At the ML-DFT (r2SCAN) level, tetragonal MnCo2Pt (space group P4/mmm) shows a bulk modulus K of 181 GPa.
At the ML-DFT (r2SCAN) level, tetragonal Ba2MnF6(102) (space group I4/mmm) (from the bulk band edges) shows an ionization potential of 5.0 eV.